# Learned estimates of DFT results

crystal, symmetry, functional, limiting efficiency of a 0.5-micrometre-thick solar cell based on the direct absorption spectrum [%]
C15H19NZr3S, #2, ML-r2SCAN+rVV10 shifted to the HSE06 gap, 1.7